- C₁₂H₁₄O₄Se₃ in P1̄: ML-HSE predicted band gap 2.70 eV
- La6Lu9Hf15Nb10N40 in Pmm2, neutral N vacancy, N-rich: ML-r²SCAN formation energy 1.54 eV